Neither calculated nor measured, every value below is a machine-learned model's estimate of what the named method would find. Some random noise has been added.

The value we adopt for the ML-estimated r2SCAN bulk-to-interface transfer energy (dopant energy at the best interface site minus that in the semiconductor) of the amorphous Ga2O3/Ge(001) interface with B at an interstitial site (remark: an idealized interface; a learned potential made the glass) is -4.9 eV.
Entry for the vacancy-dopant cluster SV in Si (Fd-3m) with the Cu interstitial attached: ML-estimated HSE06 interstitial trapping energy (energy before capture minus energy after, neutral charge states throughout) = about 3.2 eV.
Applied to N at an interstitial site paired with the Ta_i defect at nearest-neighbour distance in Si (Fd-3m), ML-estimated HSE06 gives the neutral complex binding energy as 2.4 eV.
The binding energy of the added interstitial obtained with ML-estimated HSE06 for Si containing a single F interstitial attached to the vacancy-centred Al3V cluster (remark: all defects neutral) is about 3.4 eV.
For one Fe atom in place of a host B atom with the Nb interstitial as its nearest neighbour in bulk hexagonal BN, ML-estimated HSE06 gives the neutral-pair binding energy (positive when the pair is more stable than its separate neutral parts) as about 2.59 eV.
We report the ML-estimated r2SCAN+rVV10 impurity-modified work of separation for a layer of Sn(100) on a substrate of rock salt-type HfN(001) with H at a coverage of 0.75 ML sandwiched between them (remark: this method has passed no lab check, and failed one on pairs that react) as 1.5 J/m².
